Estimates, from a fitted model

# ML-estimated linear thermal expansion coefficient [10⁻⁶/K]; ML-estimated thermal conductivity [W/m·K]
Fe2Si2O7 (C2/m) | 6.3, 7.3
Sr3Ga4SeO12 | 10, 2.1
Co0.76Sn0.24O | 12, 5.0
sodium scandium tungsten oxide NaScW2O8 | 10, 3.0
Al2O2.92S0.08 | 6.5, 13
AlC4La6Si | 9, 1.9
TiC0.03P0.97 | 10, 20
Cs3LiMo2O8 | 30, 1.3
CuZn0.02Au0.98 | 16, 170
lutetium iron germanide Lu2Fe3Ge5 | 14, 4.1
CuSi1.2Ge0.8 | 12, 38
Ge4Ni3 | 14, 29
yttrium gallium technetium sulfide Y3GaTc3S12 | 11, 1.6
tantalum beryllium arsenide TaBe2As3 (Cmc21, No. 36) | 6.3, 17
Co2Ge3SeO10 | 11, 2.7
tin calcium oxide Sn0.94Ca0.06O2 | 4.4, 40
MgCoGeO4 | 9, 4.6
Al2.01SiO4.43F1.65H0.35 | 7.4, 7.5
Cr-Pd compound Cr3.17Pd1.83 | 12, 18
magnesium rhenium sulfide Mg2Re2S7 | 9, 3.9
Ga0.25BI2.75 | 27, 1.2
Zr2S0.95O0.05C | 8, 31
Ce4Si2Se3O7 | 9, 2.7
indium nitride In3N4 | 8, 21
LaSBr | 17, 1.1
KVO2(SeO3) | 24, 1.6
Os-Ru compound Os0.95Ru0.05 | 5.1, 90
Pr3P9Ir2O30 | 10, 2.2
barium lead sulfide Ba0.72Pb0.28S (Fm-3m, No. 225) | 16, 0.9
Fe2N0.658C0.2358P0.0262 | 17, 5.0
praseodymium titanium oxide Pr2Ti2O7 | 11, 1.8
scandium gallium oxide ScGaO3 | 8.0, 12